Estimated by a model fitted to DFT

Task: estimate the ML-r2SCAN+rVV10 result for zirconium monogermanide (010) (Pnma)/vanadium(110) (Im3̄m).
Answer: work of separation 3.7 J/m²